Surrogate-model predictions

orthorhombic YF3, Au in interstitial configuration, q = +1
functional: ML-predicted r2SCAN
rate-limiting migration barrier: 1.2 eV

SiC (P63mc), Ru migration by the vacancy mechanism, 4H, on C's site, paired with a vacancy of C, charge 0
functional: surrogate r2SCAN
kinetic barrier to long-range diffusion: 4.71 eV

MgO (Fm-3m), interstitial S carrying total charge -2, rock-salt
functional: ML-estimated r2SCAN
activation energy for migration: 1.86 eV

BeO, Sb in interstitial configuration in charge state +3, wurtzite
functional: ML-estimated r2SCAN
migration enthalpy: 2.45 eV

In2O3 (Ia-3), interstitial N atom [+5], bixbyite
functional: ML-estimated r2SCAN
energy barrier for diffusion (excluding formation): 1.5 eV

rock-salt tantalum carbide, vacancy-assisted diffusion of substitutional vanadium on Ta sites
functional: estimated r2SCAN
migration barrier: 4.8 eV

zinc-blende ZnSe, F(Se) diffusing via V(Se), q = +1
functional: surrogate r2SCAN
activation energy for migration: 2.23 eV

GaP (F-43m), Nb_Ga–V_Ga pair in the -2 charge state, zinc-blende
functional: ML-r2SCAN
migration barrier: 2.26 eV

TiO2 (I41/amd), migration of interstitial Co, anatase, charge +2
functional: surrogate r2SCAN
activation energy for migration: 0.74 eV

Ag, Ag-site Ba with an adjacent Ag vacancy, fcc
functional: estimated r2SCAN
migration barrier: 1.13 eV

HfO2 (Pca21), +2 state of C interstitial, polar orthorhombic
functional: ML-estimated HSE06
energy barrier for diffusion (excluding formation): 1.2 eV

ZrO2 (P42/nmc), Ni on interstitial sites, q = 0, tetragonal
functional: ML-r2SCAN
rate-limiting migration barrier: 1.43 eV

SnO, Pt_int [0], tetragonal
functional: estimated HSE06
migration enthalpy: 0.94 eV

HfSiO4, Au on interstitial sites in the 0 charge state, zircon-type
functional: ML-estimated r2SCAN
diffusion barrier: 0.24 eV

ZnO (P63mc), Y migration by the vacancy mechanism, wurtzite, on Zn's site, paired with a vacancy of Zn, charge -1
functional: ML-r2SCAN
migration energy: 1.32 eV

Si (Fd-3m), vacancy-assisted W on Si sites (with V_Si) with charge +2, diamond-cubic
functional: ML-estimated r2SCAN
migration enthalpy: 1.9 eV

GaAs, F interstitial, q = +1, zinc-blende
functional: surrogate r2SCAN
kinetic barrier to long-range diffusion: 1.25 eV

Ga2O3 (C2/m), Ga-site Ni with an adjacent Ga vacancy carrying total charge -4, β-phase
functional: estimated HSE06
long-range migration barrier: 2 eV

Si2N2O (Cmc21), N-site Te with an adjacent N vacancy, q = -2, orthorhombic
functional: ML-predicted HSE06
long-range migration barrier: 4.96 eV

θ-Al2O3, Mo atom at an interstitial site with charge 0
functional: ML-estimated HSE06
diffusion barrier: 0.62 eV

Ir (Fm-3m), F(i), fcc
functional: ML-estimated r2SCAN
energy barrier for diffusion (excluding formation): 0.55 eV

WS2 (P63/mmc), Br migration by the interstitial mechanism, bulk 2H, charge +1
functional: estimated r2SCAN
activation energy for migration: 0.61 eV

TiN (Fm-3m), vanadium migration by the vacancy mechanism, rock-salt, on N's site, paired with a vacancy of N
functional: ML-predicted DFT-r2SCAN
migration barrier: 4.1 eV

CaF2 (Fm-3m), interstitial palladium diffusion, fluorite-type, charge 0
functional: ML-predicted HSE06
migration barrier: 0.71 eV